# Predictions of a model fitted to DFT for possibly hypothetical materials (not simulated directly)

ML-r²SCAN, quasi-harmonic to first order gives Y3PbGe (space group Pm-3m) a r2SCAN-calculated average linear thermal expansivity at room temperature of 12.2 ×10⁻⁶ K⁻¹.

ML-r²SCAN+rVV10 gives BaAgP (space group P63/mmc) a mean linear CTE at room temperature of 13.7 ×10⁻⁶ K⁻¹.

ML-r²SCAN, quasi-harmonic to first order gives La2YIr9 (space group R-3m) a r2SCAN-calculated average linear thermal expansivity at room temperature of 8.3 ×10⁻⁶ K⁻¹.

ML-r²SCAN gives NdCuGe (space group I41md) a mean linear CTE at room temperature of 11.5 ×10⁻⁶ K⁻¹.

ML-r²SCAN, quasi-harmonic to first order gives CoSi3Al4 (space group P4/mmm) a r2SCAN-calculated average linear thermal expansivity at room temperature of 11.5 ×10⁻⁶ K⁻¹.

ML-r²SCAN, quasi-harmonic to first order predicts that Ba3Ir4Si16 (space group I4/mmm) has a r2SCAN-calculated average linear thermal expansivity at room temperature of 9.3 ×10⁻⁶ K⁻¹.

ML-r²SCAN, quasi-harmonic to first order predicts that PmLaO2 (space group R-3m) has a r2SCAN-calculated average linear thermal expansivity at room temperature of 8.6 ×10⁻⁶ K⁻¹.

ML-r²SCAN, quasi-harmonic to first order gives LaIrAl (space group Immm) a r2SCAN-calculated average linear thermal expansivity at room temperature of 9.6 ×10⁻⁶ K⁻¹.

ML-r²SCAN, quasi-harmonic to first order gives TiCo4Si5Sb2 (space group P6/mmm) a r2SCAN-calculated average linear thermal expansivity at room temperature of 9.7 ×10⁻⁶ K⁻¹.

ML-r²SCAN, quasi-harmonic to first order gives SnOs2Si2 (space group Cmmm) a r2SCAN-calculated average linear thermal expansivity at room temperature of 7.4 ×10⁻⁶ K⁻¹.

ML-r²SCAN gives YGaO3 (space group P-1) a mean linear CTE at room temperature of 4.7 ×10⁻⁶ K⁻¹.

ML-r²SCAN+rVV10, quasi-harmonic to first order gives V4ZnGaFe4Co4Ge2 (space group Cmm2) a r2SCAN-calculated average linear thermal expansivity at room temperature of 9.5 ×10⁻⁶ K⁻¹.

ML-r²SCAN gives Zr2TiO6 (space group Pc) a mean linear CTE at room temperature of 8.0 ×10⁻⁶ K⁻¹.

ML-r²SCAN, quasi-harmonic to first order predicts that NaGa3Ge (space group P4/mmm) has a r2SCAN-calculated average linear thermal expansivity at room temperature of 22.7 ×10⁻⁶ K⁻¹.

ML-r²SCAN gives CeAgGe (space group P63mc) a mean linear CTE at room temperature of 12.9 ×10⁻⁶ K⁻¹.

ML-r²SCAN gives La15Mn3Fe2O30 (space group Cmc21) a mean linear CTE at room temperature of 8.8 ×10⁻⁶ K⁻¹.